Estimates from a network trained on simulations for materials that may not exist.

formula & functional & band offset VBM(Si$_3$N$_4$) − VBM(GaN) [eV] \\
\hline
P6$_3$/m Si$_3$N$_4$(10-10)/F-43m GaN(111)A interface & ML-r2SCAN+rVV10 with HSE06 band edges & 0.09 \\